NiIr4Ga5 in P4/mmm was studied in ML-r2SCAN, where its plasma frequency equals 4.75 eV.

Within ML-r2SCAN, ScPtMg in Pnma is found to have a plasma energy in r2SCAN of 3.72 eV.

Within ML-r2SCAN, Cr47C48As in P-62m is found to have a plasma frequency of 2.45 eV.

CaScAu2 in P-6m2 was studied in ML-r2SCAN, where its plasma frequency equals 4.18 eV.

Within ML-r2SCAN, YMnFe in Imma is found to have a plasma frequency of 2.74 eV.

Within ML-r2SCAN, Ca5Zn5Si6Ag4 in P4 is found to have a plasma frequency of 3.15 eV.

Within ML-r2SCAN, TiCo2Ga in P4/mmm is found to have a plasma frequency of 3.62 eV.

Within ML-r2SCAN, HfZrPd2Ag2In2 in P-4m2 is found to have a plasma frequency of 3.91 eV.

BaRhPdSi2 in I-4m2 was studied in ML-r2SCAN, where its plasma frequency equals 4.16 eV.

Within ML-r2SCAN, RhVSe4 in P21/c is found to have a plasma frequency of 0.85 eV.

Within ML-r2SCAN, BaNi2AuSn in I4mm is found to have a plasma frequency of 3.82 eV.

IrSi2PtB in P4/mmm was studied in ML-r2SCAN, where its plasma frequency equals 4.83 eV.